Task: estimate the ML-r2SCAN result for the (10-10) surface of CaC18 (P-62m).
Answer: adsorption energy of CO calculated with the r²SCAN functional -2.0 eV

Task: estimate the ML-r2SCAN result for PtSi on top of CdS(000-1).
Answer: interface energy per unit area 0.9 J/m^2

Q: What does ML-HSE06 on a learned potential's paths give for Ni vacancy hopping in Bi2NiO4 (P4/ncc, tetragonal) (ion charge: 2, path: the easiest)?
A: The migration energy is 2.0 eV.

Q: What does ML-RPBE give for MgZn2P2(102) surface (Pbcm, orthorhombic)?
A: The carbon adsorption energy calculated with the RPBE functional is 4.0 eV.

Task: estimate the ML-r²SCAN+rVV10 result for BiInSe3 (Pm, monoclinic).
Answer: G-modulus 15 GPa

Task: estimate the ML model of a dielectric-dependent hybrid+SOC result for the Ba0.5Sr0.5Sn0.5Ti0.5O3/LaSc0.5Lu0.5O3 heterojunction (substrate: KTaO3(001)) (remark: this method failed a lab check).
Answer: conduction band offset of LaSc0.5Lu0.5O3 with respect to Ba0.5Sr0.5Sn0.5Ti0.5O3 1.9 eV

Task: estimate the ML-r2SCAN result for amorphous Ba0.69Si0.16Y0.09B0.06O1.235 (remark: a learned potential made the glass).
Answer: zero-frequency dielectric constant 15

Task: estimate the ML-r2SCAN result for Nb4GaAlC2 (P-6m2, hexagonal).
Answer: plasma frequency 4.0 eV

Task: estimate the ML-r2SCAN result for NaHf2Ta2Fe13Si (Ima2, orthorhombic).
Answer: incompressibility 146 GPa

Task: estimate the ML-r²SCAN+rVV10 with HSE06 band edges result for monoclinic LaVO4(010) with a cubic ZrN(100) overlayer, fit 3 (remark: this method failed a lab check).
Answer: n-SBH 0.6 eV

Q: What does ML-r2SCAN give for BaCaMg6 (Amm2, orthorhombic)?
A: The incompressibility is 26 GPa.

Q: What does ML-r2SCAN give for YGa on top of ZnO(000-1)?
A: The interface energy per unit area is -4.9 J/m^2.

Q: What does ML-r²SCAN+rVV10 give for 2L-Re3Se4Cl (remark: this method failed a lab check)?
A: The W_sep is 0.34 J/m^2.

Q: What does ML-r²SCAN+rVV10 give for Te and Zn on each other's sites in Zn4TeS3 (P-43m) (charge: 0)?
A: The energy cost of swapping two nearby atoms is 5.5 eV.

Q: What does ML-r²SCAN+rVV10 with HSE06 band edges give for La(111)/SrHfO3(001) (orthorhombic perovskite structure)?
A: The n-SBH is 1.0 eV.

Q: What does ML-r2SCAN give for a neutral missing C atom (Va_C) in V5C4 (I4/m, tetragonal) (C-rich conditions)?
A: The formation enthalpy is 1.0 eV.

Q: What does ML-r²SCAN+rVV10 give for CsBiSe2 (R-3m, rhombohedral)?
A: The predicted energy band gap is 1.4 eV.

Task: estimate the ML-r²SCAN+rVV10 result for amorphous Si72Y20Co8 oxynitride with 50% N (remark: a learned potential made the glass).
Answer: material density 3.5 g/cm3

Task: estimate the ML-r²SCAN+rVV10 with HSE06 band edges result for monolayer BiOCl on RuO2(110) (remark: this method failed a lab check).
Answer: n-SBH 0.5 eV

Task: estimate the ML-r2SCAN result for In5Cd3 (P4/mmm).
Answer: predicted energy band gap 0.0 eV

Q: What does ML-r2SCAN give for LuAu2Si2 (I4/mmm, tetragonal)?
A: The plasma frequency is 5.0 eV.

Q: What does ML-r2SCAN give for BiCuMnS2(130) surface (Cmc21, orthorhombic)?
A: The vacuum work function is 4.6 eV.

Task: estimate the ML model of the study of adsorption in HSE06+D4 (starting from r²SCAN's structures) result for La2PdSiO6(112) surface (P-1, triclinic).
Answer: E_ads(F) from HSE06+D4 -0.1 eV

Q: What does ML-HSE06+SOC give for the Hg0.125Zn0.875S0.1875Se0.8125/Zn0.6875Mg0.3125S0.625Te0.375 heterojunction (substrate: GaAs(001)) (remark: this method failed a lab check)?
A: The valence band offset of Hg0.125Zn0.875S0.1875Se0.8125 with respect to Zn0.6875Mg0.3125S0.625Te0.375 is -0.4 eV.

Q: What does ML-r²SCAN+rVV10 give for CuAu(101)/Hf-terminated HfB2(0001) (aluminium diboride structure) (remark: this method failed a lab check)?
A: The ideal work of separation is 4.2 J/m^2.

Q: What does ML-r2SCAN give for KBa5Hf5NbO18 (P4mm, tetragonal)?
A: The formation energy per atom is -3.5 eV atom⁻¹.

Task: estimate the ML-r2SCAN result for amorphous B63Hf26W11 (remark: a learned potential made the glass).
Answer: formation energy -0.5 eV atom⁻¹

Task: estimate the ML-r²SCAN+rVV10 result for trigonal BeF2(10-11)/rhombohedral CuInO2(01-12) (remark: this method failed a lab check).
Answer: ideal work of separation 1.0 J/m^2

Task: estimate the ML-r2SCAN result for BiMo14N (Cmce, orthorhombic).
Answer: incompressibility 208 GPa

Task: estimate the ML-r²SCAN with HSE06 band edges result for La3S4 on top of diamond(110) (remark: this method failed a lab check).
Answer: n-SBH 3.8 eV

Task: estimate the ML-r²SCAN with HSE06 band edges result for PtTe2 on top of Ge(001) (remark: this method failed a lab check).
Answer: n-SBH 0.6 eV

Task: estimate the ML-r²SCAN+rVV10 with HSE06 band edges result for the SnO monolayer/Mo(110) interface (remark: this method failed a lab check).
Answer: n-SBH 1.8 eV